These calculated values have been blurred a little, so none is exact.

For a hexagonal potassium phosphide (10$\bar{1}$0)/monoclinic arsenic telluride (100) stack, we find the approximate r2SCAN+rVV10 with HSE06 band edges conduction band lineup (film measured from the substrate) to be 0.5 eV.
What does approximate r2SCAN+rVV10 with HSE06 band edges give for the conduction band lineup (film measured from the substrate) of a cubic sodium oxide (111)/cubic aluminum phosphide (111)A stack? -1.67 eV.
Applied to a rhombohedral sodium azide (01$\bar{1}$2)/tetragonal hafnium silicate (101) stack, approximate r2SCAN+rVV10 with HSE06 band edges gives the conduction band lineup (film measured from the substrate) as -0.71 eV.
Based on approximate r2SCAN+rVV10 with HSE06 band edges, the conduction band lineup (film measured from the substrate) for an orthorhombic thallium fluoride (100)/cubic carbon(110) stack is estimated at about -0.92 eV.
At the approximate r2SCAN+rVV10 with HSE06 band edges level, the conduction band lineup (film measured from the substrate) for a tetragonal zirconia(101)/rhombohedral bismuth selenide (0001) stack is 3.46 eV.
